Output of a DFT surrogate (not calculations):

When hexagonal Cs3Rb3Fe2H16 [P63mc] is calculated with ML-r²SCAN shifted to the HSE06 gap, the birefringence at long wavelengths is 0.0063.

When AuGa5Te8 [C2] is calculated with ML-r²SCAN+rVV10 shifted to the HSE06 gap, the birefringence at long wavelengths is 0.065.

We ran ML-r²SCAN shifted to the HSE06 gap on monoclinic Ba3Si4P6 [P21/m] and found that its birefringence at long wavelengths is 0.117.

When monoclinic Ag2MnCl4 [C2/m] is calculated with ML-r²SCAN shifted to the HSE06 gap with spin–orbit coupling, the birefringence at long wavelengths is 0.052.

We ran ML-r²SCAN shifted to the HSE06 gap on orthorhombic Sc2ZrS5 [Pnma] and found that its birefringence at long wavelengths is 0.084.

When monoclinic CsRhSnSe4 [Pm] is calculated with ML-r²SCAN+rVV10 shifted to the HSE06 gap, the birefringence at long wavelengths is 0.36.

When monoclinic CaMgV2Ga4O12 [C2/m] is calculated with ML-r²SCAN+U shifted to the HSE06 gap, the birefringence at long wavelengths is 0.116.

When Li2B2O7 [C2/c] is calculated with ML-r²SCAN shifted to the HSE06 gap, the birefringence at long wavelengths is 0.176.

We ran ML-r²SCAN+U shifted to the HSE06 gap on triclinic Co(OH)F (cobalt fluoride hydroxide) [P1] and found that its birefringence at long wavelengths is 0.0249.

We ran ML-r²SCAN shifted to the HSE06 gap on K4MgBeS4 [C2/m] and found that its birefringence at long wavelengths is 0.0256.

We ran ML-r²SCAN shifted to the HSE06 gap on orthorhombic Cs2CuBr4 (dicesium tetrabromocuprate) [Cmce] and found that its birefringence at long wavelengths is 0.131.

We ran ML-r²SCAN+rVV10 shifted to the HSE06 gap on monoclinic Ge3H4ON2S [P21] and found that its birefringence at long wavelengths is 0.103.

We ran ML-r²SCAN shifted to the HSE06 gap with spin–orbit coupling on rhombohedral Cs3K2AgSb2 [R-3m] and found that its birefringence at long wavelengths is 0.34.

We ran ML-r²SCAN+rVV10 shifted to the HSE06 gap on Se16H12F3NO2 [P-1] and found that its birefringence at long wavelengths is 0.33.

We ran ML-r²SCAN shifted to the HSE06 gap on orthorhombic Li3Ag(NbO3)4 [Amm2] and found that its birefringence at long wavelengths is 0.045.

When monoclinic CsK2BiCl6 [C2/c] is calculated with ML-r²SCAN shifted to the HSE06 gap with spin–orbit coupling, the birefringence at long wavelengths is 0.0182.

We ran ML-r²SCAN+rVV10 shifted to the HSE06 gap on monoclinic Tl3BSe3 [P21/m] and found that its birefringence at long wavelengths is 0.38.

When tetragonal Cs4TlCl5 [I4/m] is calculated with ML-r²SCAN+rVV10 shifted to the HSE06 gap, the birefringence at long wavelengths is 0.0057.

We ran ML-r²SCAN shifted to the HSE06 gap with spin–orbit coupling on rhombohedral CdBr2 (cadmium dibromide) [R-3m] and found that its birefringence at long wavelengths is 0.032.

We ran ML-r²SCAN+rVV10 shifted to the HSE06 gap on O8H17BrN2 [P21] and found that its birefringence at long wavelengths is 0.0256.

When trigonal Bi4SnS7 [P-3m1] is calculated with ML-r²SCAN+rVV10 shifted to the HSE06 gap, the birefringence at long wavelengths is 0.248.

We ran ML-r²SCAN shifted to the HSE06 gap on rhombohedral CsSrMg3FeH11 [R3m] and found that its birefringence at long wavelengths is 0.0242.

When triclinic C14H11N3O2S [P-1] is calculated with ML-r²SCAN+rVV10 shifted to the HSE06 gap, the birefringence at long wavelengths is 0.49.

When monoclinic LaCuTeSe [P21/c] is calculated with ML-r²SCAN shifted to the HSE06 gap, the birefringence at long wavelengths is 0.172.